Q: What does ML-r²SCAN+rVV10 give for MnGa2Se3S in P-1?
A: The energy of cohesion is 3.7 eV atom⁻¹.

Q: What does ML-r2SCAN give for LiW2O7 (lithium tungsten oxide) in P-1?
A: The energy of cohesion is 6.0 eV atom⁻¹.

Task: estimate the ML-r2SCAN result for Hf10Ta2Nb2VRh in Amm2.
Answer: energy of cohesion 6.5 eV atom⁻¹

Task: estimate the ML-r2SCAN result for the Sr-Ga-Mo-Rh compound Sr6Ga18Mo3Rh in Pm-3m.
Answer: energy of cohesion 3.4 eV atom⁻¹

Task: estimate the ML-r²SCAN+rVV10 result for GeMo2O7 in Pnna.
Answer: energy of cohesion 5.5 eV atom⁻¹

Q: What does ML-r²SCAN+rVV10 give for Rb3AlZnSiSe6 in I-42m?
A: The energy of cohesion is 3.5 eV atom⁻¹.

Q: What does ML-r2SCAN give for Y2NiPtTe2 (yttrium nickel platinum telluride) in Pm?
A: The energy of cohesion is 5.1 eV atom⁻¹.

Task: estimate the ML-r2SCAN result for FeSiBi in I4132.
Answer: energy of cohesion 3.6 eV atom⁻¹

Task: estimate the ML-r2SCAN result for Hf3SnTeWN7 in Cmc2_1.
Answer: energy of cohesion 6.1 eV atom⁻¹

Task: estimate the ML-r2SCAN result for Na5AgS3 in C2/c.
Answer: energy of cohesion 3.0 eV atom⁻¹

Task: estimate the ML-r2SCAN result for the Zr-Co-Ni compound Zr15Co16Ni17 in R-3m.
Answer: energy of cohesion 5.3 eV atom⁻¹

Task: estimate the ML-r2SCAN result for Ag2ZnSiS4 in Pna2_1.
Answer: energy of cohesion 3.6 eV atom⁻¹

Q: What does ML-r2SCAN give for Zr3WFe5 in Cmcm?
A: The energy of cohesion is 5.5 eV atom⁻¹.

Task: estimate the ML-r2SCAN result for NCu4Si3F9 in P6_3mc.
Answer: energy of cohesion 4.7 eV atom⁻¹

Task: estimate the ML-r2SCAN result for the La-Y-Pt compound La9Y6Pt10 in R-3.
Answer: energy of cohesion 5.7 eV atom⁻¹

Q: What does ML-r²SCAN+rVV10 give for AgCu2AmS4 (silver copper americium sulfide) in I-4?
A: The energy of cohesion is 4.1 eV atom⁻¹.

Task: estimate the ML-r2SCAN result for LaCu2Al4Ge in P4/nmm.
Answer: energy of cohesion 4.2 eV atom⁻¹

Q: What does ML-r2SCAN give for AlVO4 in Pnma?
A: The energy of cohesion is 6.1 eV atom⁻¹.

Q: What does ML-r²SCAN+rVV10 give for RbOIn2 in R-3m?
A: The energy of cohesion is 3.1 eV atom⁻¹.

Task: estimate the ML-r2SCAN result for Ag2ZnSi2 (silver zinc silicide) in C2/m.
Answer: energy of cohesion 3.1 eV atom⁻¹

Q: What does ML-r²SCAN+rVV10 give for LaY6Te8 in Fm-3m?
A: The energy of cohesion is 5.0 eV atom⁻¹.

Q: What does ML-r2SCAN give for the Sr-Ga-Sn compound SrGa2Sn3 in Pmc2_1?
A: The energy of cohesion is 3.1 eV atom⁻¹.

Q: What does ML-r2SCAN give for the Ca-Cu-Al compound Ca2CuAl3 in R-3m?
A: The energy of cohesion is 3.5 eV atom⁻¹.

Task: estimate the ML-r²SCAN+rVV10 result for Y3TiIn3Pd6S11 in Pmmm.
Answer: energy of cohesion 4.8 eV atom⁻¹

Task: estimate the ML-r2SCAN result for Al6Ga2B15N in C2.
Answer: energy of cohesion 5.4 eV atom⁻¹

Q: What does ML-r2SCAN give for Pd5TlSb (palladium thallium antimonide) in P4/mmm?
A: The energy of cohesion is 3.9 eV atom⁻¹.

Task: estimate the ML-r²SCAN+rVV10 result for Na2SnBi3 in Pmn21.
Answer: energy of cohesion 2.4 eV atom⁻¹

Task: estimate the ML-r2SCAN result for Co2Ti3Sb4 (cobalt titanium antimonide) in P6_3/mmc.
Answer: energy of cohesion 4.1 eV atom⁻¹

Task: estimate the ML-r2SCAN result for Ba5Zr2Ti3O15 (barium zirconium titanium oxide) in Cmm2.
Answer: energy of cohesion 6.6 eV atom⁻¹

Q: What does ML-r²SCAN+rVV10 give for MgSiSb2 in P-4m2?
A: The energy of cohesion is 3.1 eV atom⁻¹.

Task: estimate the ML-r2SCAN result for Al2CdO4 (aluminum cadmium oxide) in Fddd.
Answer: energy of cohesion 5.4 eV atom⁻¹

Task: estimate the ML-r2SCAN result for the Y-Mg-Ga compound Y5Mg4Ga in P4/mmm.
Answer: energy of cohesion 3.3 eV atom⁻¹